Properties predicted by machine learning for known or invented materials (not simulated directly).

Calculations on CaLaMgO3Br in #8 (for T = 300 K) with ML-r2SCAN meta-GGA yield a lattice contribution to the thermal conductivity with 100 nm grains of 2.46 W m-1 K-1.
Calculations on Mn2Bi2Se5 in #30 with ML-PBEsol+U, on the structure from r2SCAN+rVV10, of the electrons alone, at long wavelengths yield a refractive index of 3.83.
Calculations on YLuTa2Ge4 in #10 with ML-r2SCAN meta-GGA yield a ρ_calc of 9.6 g/cm3.
Calculations on C5H3MnN5O2 in #15 with ML-r2SCAN+rVV10 yield a maximum local spin magnetic moment μ_spin within a sphere of 4.14 Bohr magnetons.
Calculations on C18H24Br4I2S8 in #12 with ML-r2SCAN + spin-orbit coupling yield a VB spin splitting of 0.00 meV.
Calculations on yttrium heptatantalate (YTa7O19) in #188 with ML-HSE06 hybrid DFT yield a Δn of 0.056.
With ML-r2SCAN meta-GGA, we obtain for Sc8N5 in C2/m a density of states at the Fermi level of 0.396 per eV per atom.
Calculations on a Rh6Sn5B2(10-10) slab in #189 with ML-r2SCAN meta-GGA yield an azimuthally averaged tensile surface stress of 0.63 N/m.
With ML-r2SCAN meta-GGA, we obtain for CaAu2Sn in #194 a formation enthalpy with spin-orbit coupling of -0.63 eV per atom.
Calculations on Y8ZnIn3 in #186 with ML-r2SCAN meta-GGA yield a bare Drude plasma energy of 1.50 eV.
With ML-r2SCAN meta-GGA, we obtain for HfIrRhIn in #164 an E_coh per atom of 6.07 eV per atom.
With ML-r2SCAN meta-GGA, we obtain for Ag3Pd4Zn in I4/mmm an elastic modulus c66 of 23.4 GPa.
Calculations on Mg4Ga2AsPN8 in Pmn21 with ML-r2SCAN meta-GGA yield a highest piezoelectric d constant for shear deformation of 8.6 pC/N.
With ML-r2SCAN meta-GGA, we obtain for KGdCu2F8 in #97 an energy difference from the first conduction band to the next with the same spin of 0.02 eV.
Calculations on CsLuMgTe3 in Cmcm with ML-r2SCAN+rVV10 yield a transverse speed of sound of 1.63 km s⁻¹.
Calculations on apatite-type Sr5(PO4)3Br with ML-r2SCAN shifted to the HSE06 gap yield a Δn(λ → ∞) of 0.0060.
Calculations on Hg0.125Mg0.875Te/CdS0.25Te0.75 on CdTe(001) with ML-HSE06 + spin-orbit coupling yield a predicted band gap of CdS0.25Te0.75 of 1.07 eV.
Calculations on neptunium pentafluoride (NpF5) in #87 with ML-r2SCAN+rVV10 yield an electron density-of-states effective mass of 31 m_0.
With ML-r2SCAN meta-GGA, we obtain for Cu2Sc2O5 in #160 a piezoelectric voltage constant g_33 maximized over crystal orientation of 5 mV m/N.
With ML-r2SCAN+rVV10 shifted to the HSE06 gap, we obtain for BaAg2SiSe3S in #8 a direct-transition absorption coefficient α(589 nm) of 0.1 per μm.
With ML-r2SCAN + spin-orbit coupling, we obtain for KNa2IrCl6 in #148 a spin-splitting coefficient α for conduction electrons of 0.0000 eV Å.
Calculations on FrBaTlF5 in #1 (for T = 300 K) with ML-r2SCAN meta-GGA yield a thermal-conductivity-weighted median phonon group velocity of 1.40 km s⁻¹.
Calculations on CaGe3Se4 in Pm with ML-r2SCAN shifted to the HSE06 gap yield a real part of the refractive index for E ∥ c at 589 nm of 4.08.
With ML-r2SCAN meta-GGA, we obtain for Sr3GaGe2AuC2 in #164 a hyperbolic window width of 0.245 eV.